According to ML-r2SCAN, CuGa$_{10}$Sr$_2$ (space group I4/mmm, No. 139) has a plasma frequency of 4.80 eV.
According to ML-r2SCAN, As$_6$CrCu$_3$Ge$_3$Te$_3$ (space group Pm, No. 6) has a plasma frequency of 2.32 eV.
At the ML-r2SCAN level, Y2NiTlN (space group P4/mmm) shows a plasma frequency of 3.95 eV.
According to ML-r2SCAN, AlPdPr (space group P$\bar{6}$2m, No. 189) has a plasma frequency of 3.35 eV.